Learned estimates of DFT results for materials that may not exist (not calculations):

1. tetragonal Mn3O2F4 in P4_2/mnm, tetragonal, temperature: 300 K: ML-r2SCAN+U isotopically pure lattice thermal conductivity 8 W/(m K)